Approximate values: calculated results with some random noise added.

For a solid solution of selenium in molybdenum at a temperature of 750 K, we find the approximate DFT (r2SCAN) solute segregation energy at the strongest trapping site to be -2.00 eV.
For a system consisting of a solid solution of yttrium in palladium at a temperature of 750 K, the approximate DFT (r2SCAN) solute segregation energy at the strongest trapping site is about -0.80 eV.
Approximate DFT (r2SCAN) predicts the solute segregation energy at the strongest trapping site for a solid solution of rhodium in aluminum at a temperature of 900 K to be about -0.61 eV.
For a solid solution of indium in iridium at a temperature of 400 K, the approximate DFT (r2SCAN) solute segregation energy at the strongest trapping site is -1.20 eV.
